Surrogate-model predictions

crystal	system	functional	energy lowering upon pairing, Li_Hf(-1) + Mn_i(+2) → Li_Hf–Mn_i(+1) [eV]
monoclinic HfO2	Li_Hf substitutional defect next to the Mn_i defect	ML-estimated HSE06	4.36